# Neural-network predictions

* intermetallic TiFeRuZn [I-4m2, No. 119]: ML-DFT-r2SCAN K 170 GPa
* NiZr4S8 [P63/mmc]: ML-DFT-r2SCAN K 58 GPa
* Cu2MgSiSe2O2 [C2, No. 5]: ML-DFT-r2SCAN K 77 GPa
* CsErPo2 [R-3m]: ML-r2SCAN+rVV10 K 29 GPa